{"compound": "AlP/Ga0.8125Al0.1875As heterostructure (substrate: GaAs0.8125Sb0.1875(001))", "method": "ML-HSE06 with spin–orbit coupling", "remark": "this method failed a lab check", "conduction band offset (Al0.1875Ga0.8125As relative to AlP) [eV]": 0.36}
{"compound": "InAs/In0.375Al0.625P on GaAs(001)", "method": "ML-HSE06 with spin–orbit coupling", "remark": "this method failed a lab check", "conduction band offset (In0.375Al0.625P relative to InAs) [eV]": 0.69}
{"compound": "AlSb/Ga0.875In0.125Sb heterostructure (substrate: InAs0.125Sb0.875(001))", "method": "ML-HSE06 with spin–orbit coupling", "remark": "this method failed a lab check", "conduction band offset (In0.125Ga0.875Sb relative to AlSb) [eV]": -0.74}
{"compound": "AlP/Al0.5Ga0.5As on GaAs(110)", "method": "ML-HSE06 with spin–orbit coupling", "remark": "this method failed a lab check", "conduction band offset (Al0.5Ga0.5As relative to AlP) [eV]": 0.57}
{"compound": "InSb/In0.1875Al0.8125As0.125Sb0.875 heterostructure (substrate: InAs(110))", "method": "ML-HSE06 with spin–orbit coupling", "remark": "this method failed a lab check", "conduction band offset (In0.1875Al0.8125As0.125Sb0.875 relative to InSb) [eV]": 0.59}
{"compound": "Ga0.3125Al0.6875As/GaAs heterostructure (substrate: InP(001))", "method": "ML-HSE06 with spin–orbit coupling", "remark": "this method failed a lab check", "conduction band offset (GaAs relative to Al0.6875Ga0.3125As) [eV]": -0.48}
{"compound": "GaSb/In0.75Al0.25As0.9375Sb0.0625 on In0.625Ga0.375P(110)", "method": "ML-HSE06 with spin–orbit coupling", "remark": "this method failed a lab check", "conduction band offset (In0.75Al0.25As0.9375Sb0.0625 relative to GaSb) [eV]": -0.28}
{"compound": "In0.5Ga0.5As/ZnS0.25Se0.0625Te0.6875 on InP(001)", "method": "ML-HSE06 with spin–orbit coupling", "remark": "this method failed a lab check", "conduction band offset (ZnS0.25Se0.0625Te0.6875 relative to In0.5Ga0.5As) [eV]": 0.94}
{"compound": "GaAs/Hg0.5Zn0.5S0.9375Se0.0625 on In0.1875Al0.8125P(001)", "method": "ML-HSE06 with spin–orbit coupling", "remark": "this method failed a lab check", "conduction band offset (Hg0.5Zn0.5S0.9375Se0.0625 relative to GaAs) [eV]": -0.86}
{"compound": "In0.75Al0.25As0.625P0.375/GaAs heterostructure (substrate: InP(001))", "method": "ML-HSE06 with spin–orbit coupling", "remark": "this method failed a lab check", "conduction band offset (GaAs relative to In0.75Al0.25As0.625P0.375) [eV]": -0.12}
{"compound": "In0.8125Al0.1875P/In0.1875Al0.8125As0.9375Sb0.0625 on InAs(001)", "method": "ML-HSE06 with spin–orbit coupling", "remark": "this method failed a lab check", "conduction band offset (In0.1875Al0.8125As0.9375Sb0.0625 relative to In0.8125Al0.1875P) [eV]": 0.27}
{"compound": "Sn/Si0.53125Ge0.46875 on Si0.21875Ge0.78125(001)", "method": "ML-HSE06 with spin–orbit coupling", "remark": "this method failed a lab check", "conduction band offset (Si0.53125Ge0.46875 relative to Sn) [eV]": -0.25}
{"compound": "Al0.375In0.625Sb/In0.25Al0.4375Ga0.3125N0.0625Sb0.9375 heterostructure (substrate: InSb(001))", "method": "ML-HSE06 with spin–orbit coupling", "remark": "this method failed a lab check", "conduction band offset (In0.25Al0.4375Ga0.3125N0.0625Sb0.9375 relative to In0.625Al0.375Sb) [eV]": -0.07}
{"compound": "Al0.5625Ga0.4375As0.3125Sb0.6875/In0.5625Al0.4375As0.875Sb0.125 on Al0.8125Ga0.1875Sb(001)", "method": "ML-HSE06 with spin–orbit coupling", "remark": "this method failed a lab check", "conduction band offset (In0.5625Al0.4375As0.875Sb0.125 relative to Al0.5625Ga0.4375As0.3125Sb0.6875) [eV]": -0.60}
{"compound": "GaSb0.75P0.25/Ge heterostructure (substrate: Si0.75Ge0.25(001))", "method": "ML-HSE06 with spin–orbit coupling", "remark": "this method failed a lab check", "conduction band offset (Ge relative to GaP0.25Sb0.75) [eV]": 0.04}
{"compound": "Mg0.5Cd0.5Se/Ga0.375In0.625P heterostructure (substrate: Zn0.575Cd0.425Se(001))", "method": "ML-HSE06 with spin–orbit coupling", "remark": "this method failed a lab check", "conduction band offset (In0.625Ga0.375P relative to Cd0.5Mg0.5Se) [eV]": -0.02}
{"compound": "ZnTe/Al0.125Ga0.875As0.75P0.25 on InP(001)", "method": "ML-HSE06 with spin–orbit coupling", "remark": "this method failed a lab check", "conduction band offset (Al0.125Ga0.875As0.75P0.25 relative to ZnTe) [eV]": -0.95}
{"compound": "Ga0.5625In0.4375Sb/In0.4375Al0.5625As0.9375Sb0.0625 heterostructure (substrate: GaSb(001))", "method": "ML-HSE06 with spin–orbit coupling", "remark": "this method failed a lab check", "conduction band offset (In0.4375Al0.5625As0.9375Sb0.0625 relative to In0.4375Ga0.5625Sb) [eV]": -0.16}
{"compound": "Hg0.75Zn0.25Se/Mg0.5Cd0.5Te heterostructure (substrate: CdTe(001))", "method": "ML-HSE06 with spin–orbit coupling", "remark": "this method failed a lab check", "conduction band offset (Cd0.5Mg0.5Te relative to Zn0.25Hg0.75Se) [eV]": 1.72}
{"compound": "In0.5Al0.1875Ga0.3125As/In0.6875Al0.1875Ga0.125As0.125P0.875 heterostructure (substrate: Al0.625Ga0.375Sb(001))", "method": "ML-HSE06 with spin–orbit coupling", "remark": "this method failed a lab check", "conduction band offset (In0.6875Al0.1875Ga0.125As0.125P0.875 relative to In0.5Al0.1875Ga0.3125As) [eV]": 0.34}
{"compound": "AlAs/Mg0.9375Zn0.0625Se heterostructure (substrate: InAs(110))", "method": "ML-HSE06 with spin–orbit coupling", "remark": "this method failed a lab check", "conduction band offset (Zn0.0625Mg0.9375Se relative to AlAs) [eV]": 0.16}
{"compound": "Ge0.875Sn0.125/Si0.25Ge0.75 on Si0.75Ge0.25(001)", "method": "ML-HSE06 with spin–orbit coupling", "remark": "this method failed a lab check", "conduction band offset (Si0.25Ge0.75 relative to Ge0.875Sn0.125) [eV]": 0.01}
{"compound": "Mg0.4375Zn0.5625S/Cd0.6875Zn0.3125S heterostructure (substrate: Zn0.5625Mg0.4375S(001))", "method": "ML-HSE06 with spin–orbit coupling", "remark": "this method failed a lab check", "conduction band offset (Zn0.3125Cd0.6875S relative to Zn0.5625Mg0.4375S) [eV]": -0.97}
{"compound": "In0.1875Al0.125Ga0.6875As0.5P0.5/CdSe0.75Te0.25 on GaSb(001)", "method": "ML-HSE06 with spin–orbit coupling", "remark": "this method failed a lab check", "conduction band offset (CdSe0.75Te0.25 relative to In0.1875Al0.125Ga0.6875As0.5P0.5) [eV]": -0.10}
{"compound": "GaP0.3125Sb0.6875/GaAs on Ge(110)", "method": "ML-HSE06 with spin–orbit coupling", "remark": "this method failed a lab check", "conduction band offset (GaAs relative to GaP0.3125Sb0.6875) [eV]": -0.01}
{"compound": "Ge0.59375Si0.40625/Ge0.6875Si0.3125 heterostructure (substrate: Si(110))", "method": "ML-HSE06 with spin–orbit coupling", "remark": "this method failed a lab check", "conduction band offset (Si0.3125Ge0.6875 relative to Si0.40625Ge0.59375) [eV]": 0.00}
{"compound": "Ge0.25Si0.75/GaP0.8125As0.1875 heterostructure (substrate: GaAs(001))", "method": "ML-HSE06 with spin–orbit coupling", "remark": "this method failed a lab check", "conduction band offset (GaAs0.1875P0.8125 relative to Si0.75Ge0.25) [eV]": 0.51}
{"compound": "Ge0.3125Si0.6875/Ge0.21875Si0.78125 heterostructure (substrate: Si0.71875Ge0.28125(001))", "method": "ML-HSE06 with spin–orbit coupling", "remark": "this method failed a lab check", "conduction band offset (Si0.78125Ge0.21875 relative to Si0.6875Ge0.3125) [eV]": -0.07}
{"compound": "In0.8125Ga0.1875As0.8125Sb0.1875/InP0.3125As0.6875 heterostructure (substrate: InAs0.6875P0.3125(110))", "method": "ML-HSE06 with spin–orbit coupling", "remark": "this method failed a lab check", "conduction band offset (InAs0.6875P0.3125 relative to In0.8125Ga0.1875As0.8125Sb0.1875) [eV]": 0.04}
{"compound": "Si0.65625Ge0.21875Sn0.125/In0.0625Al0.5Ga0.4375As0.375Sb0.625 heterostructure (substrate: InP(001))", "method": "ML-HSE06 with spin–orbit coupling", "remark": "this method failed a lab check", "conduction band offset (In0.0625Al0.5Ga0.4375As0.375Sb0.625 relative to Si0.65625Ge0.21875Sn0.125) [eV]": 0.79}
{"compound": "ZnTe0.375Se0.625/InP heterostructure (substrate: InP(001))", "method": "ML-HSE06 with spin–orbit coupling", "remark": "this method failed a lab check", "conduction band offset (InP relative to ZnSe0.625Te0.375) [eV]": -0.49}
{"compound": "Ge0.46875Si0.53125/Ge0.0625Si0.9375 heterostructure (substrate: Si0.59Ge0.41(001))", "method": "ML-HSE06 with spin–orbit coupling", "remark": "this method failed a lab check", "conduction band offset (Si0.9375Ge0.0625 relative to Si0.53125Ge0.46875) [eV]": -0.35}